Estimates, from a fitted model

For each compound: ML-estimated high-frequency dielectric constant; ML-estimated dielectric constant
Sr3Ca6Ti3Tl4O21 4.40 25.5
I2O7 3.90 7.6
Ce1 Li1 Se2 5.3 15.3
B6 Ni4 O13 3.21 6.6
Mn0.94Ge0.82Bi2.01Sb0.01Te5 27.2 106
Bi1 H3 6.7 10.0
GaP0.11Sb0.89 14.0 15.7
Cs1 S8 Sc5 6.1 16.3